According to ML-r²SCAN+rVV10, a-Ta0.44Al0.42Nb0.14O2.08 (remark: a learned potential made the glass) has a mass density (ρ) of 5.7 g/cm^3. At the ML-r²SCAN level, Pt2ZnSn (Fm-3m) (remark: without LO-TO splitting) shows a highest-frequency Γ mode without LO–TO splitting of 169 cm⁻¹. At the ML-r²SCAN level, Zr2GaAl5 (Pbam) shows a rigidity modulus of 71 GPa. At the ML-r²SCAN+rVV10 level, Na2PtTe3 (C2/m) shows a hole mass of 0.8 m0. According to ML-r²SCAN, RhSbZr (P21/m) (remark: without LO-TO splitting) has a highest-frequency Γ mode without LO–TO splitting of 214 cm⁻¹. At the ML-r²SCAN+rVV10 level, a K4NdDy3Te8(01-15) slab (R-3m) (remark: 4f levels left out) shows a VBM depth below vacuum of 4.7 eV. At the ML-r²SCAN level, LiAcTiO4 (P4/nmm) shows a CBM effective mass of 0.9 m0. At the ML-r²SCAN level, a LiPrIn2O5(11-1) slab (P21/c) (from the bulk band edges) (remark: 4f levels left out) shows a VBM depth below vacuum of 5.9 eV. At the ML model of a dielectric-dependent hybrid + SOC level, CaZrO3/KNbO3 (substrate: PrScO3(001)) (remark: this method failed a lab check) shows an E_c(KNbO3) - E_c(CaZrO3) of -2.7 eV. At the ML-r²SCAN+rVV10 with HSE06 band edges level, ZrOS (100) on a MoSe2 (0001) substrate shows an E_v(ZrOS) - E_v(MoSe2) of -0.3 eV. At the ML-r²SCAN level, YCoRuB2 (I-4m2) shows a Drude plasma energy ħΩ_p of 2.8 eV. At the ML-r²SCAN level, Cs12Mg5Cd2Cu4Ag15 (P-1) shows a predicted band gap of 0.0 eV. According to ML-r²SCAN+rVV10, amorphous Ba17Sb23Se60 (remark: a learned potential made the glass) has an elastic modulus (E) of 22 GPa. At the ML-r²SCAN level, a dilute Co impurity in body-centered cubic W shows a ΔH_sol (elemental solute reference) of 1.2 eV. According to ML-GGA-PBEsol, TiPb2O4 (P42/mbc) has an ε_∞ of 6.5. At the ML-r²SCAN+rVV10 with HSE06 band edges level, R-3 MgTiO3(0001) on P21/c HfO2(11-1) shows an E_v(MgTiO3) - E_v(HfO2) of -0.3 eV. According to ML-r²SCAN+rVV10, the (010) surface of MgCoS2 (Cm) has a surface energy σ of 0.8 J/m2. At the ML-r²SCAN+U level, Cs3SnMo2(SeO4)6 (P-1) shows an E_f of -1.4 eV atom⁻¹. At the ML-r²SCAN+rVV10 with HSE06 band edges level, monolayer BiOCl on Ca2N (remark: this method failed a lab check) shows an electron barrier height of -0.4 eV. At the ML-r²SCAN level, BaSr2PdO6(O2) (P2/m) shows a hole mass of 3 m0. According to ML-r²SCAN+U, Ni and Zr on each other's sites in NiZr2O5 (Cmmm) (charge: 0) has an energy cost of swapping two nearby atoms of 1.1 eV. According to an ML model of a dielectric-dependent hybrid + SOC, PbSnO3/Sr0.5Pb0.5SnO3 on SrZrO3(001) (remark: this method failed a lab check) has an E_v(PbSnO3) - E_v(Sr0.5Pb0.5SnO3) of 0.2 eV. At the ML-r²SCAN level, amorphous Ge69Ti31 oxide (remark: a learned potential made the glass) shows a formation energy per atom (ΔE_f) of -2.4 eV atom⁻¹. At the ML-GGA-PBEsol level, Pa15MnC16 (Im-3m) shows a rigidity modulus of 93 GPa. At the ML-HSE level, a substitutional sulfur impurity at the fluorine site in L-Mg2NF (remark: further charges may be stable) shows a (0/-) charge transition level above the VBM of 1.0 eV. At the ML-HSE level, Y2ZnF8 (P21/c) shows a predicted band gap of 8.2 eV. According to ML-r²SCAN, NaSrCaF5 (P212121) (temperature: 300) has an average lattice thermal conductivity κ_L at 300 K without isotope scattering (Boltzmann transport equation, r2SCAN) of 1.5 W/m-K. According to ML-HSE06 + SOC, InGaP (93.75% In)/Al0.375Ga0.625As0.1875Sb0.8125 (substrate: InP0.4375Sb0.5625(001)) (remark: this method failed a lab check) has an E_c(Al0.375Ga0.625As0.1875Sb0.8125) - E_c(In0.9375Ga0.0625P) of 0.6 eV. According to ML-r²SCAN, RbBeGa2SbO7 (P21/c) has a high-frequency dielectric constant ε_∞ (r2SCAN) of 3.1. At the ML-r²SCAN+rVV10 with HSE06 band edges level, P63/mcm Ta5N6(0001) on Fd-3m Si(100) (remark: this method failed a lab check) shows an electron barrier height of 0.6 eV. According to ML-r²SCAN, Fr2Cs4Pt2RhF18 (Fm-3m) has a CBM effective mass of 28 m0. At the ML-r²SCAN+rVV10 level, a Mg3P4O12Cl2(10-10) slab (R-3) shows a VBM depth below vacuum of 8.0 eV.